compound; space group; system; method; result
Cu4Sn3; I4/mmm, no. 139; -; ML-r2SCAN; Debye temperature 267 K
Ca3Ga2Pt4O14; C2, no. 5; -; ML-r²SCAN shifted to the HSE06 gap; direct absorption at 589 nm 0.0 per μm
BaMgPb11; C2/m, no. 12; -; ML-r2SCAN; interband ε2 (1.25 eV) 48.5
K10Cr3Cu2O15; C2/c, no. 15; -; ML-r2SCAN; elastic constant (C44) 17.4 GPa
LaGd2Y3Br18; P2_1, no. 4; temperature: 300 K; ML-r²SCAN+rVV10; lattice thermal conductivity (c) 0.349 W/(m K)
ScPdCuZn; F-43m, no. 216; -; ML-r2SCAN; transverse sound speed 2.02 km/s
Ba3Pd3Ga8; Immm, no. 71; -; ML-r2SCAN; Poisson ratio 0.260
La4Rh2In; Cc; -; ML-r2SCAN; resistivity times mean free path along best axis 35.0 ×10⁻¹⁶ Ω m²
Dy4InBi3O12; Pnma, no. 62; -; ML-r2SCAN; vibrational free energy (50 K) 51.4 meV/atom
Tl3BTe3; P21/m; -; ML-r2SCAN; elastic constant (C44) 7.5 GPa
SbI4F; I-4, no. 82; -; ML-r²SCAN+rVV10; electron mass (in the ab plane) 0.51 m_e
SnSe; Cmc2_1, no. 36; -; ML-r²SCAN+rVV10 and r²SCAN; largest shear d 114 pC/N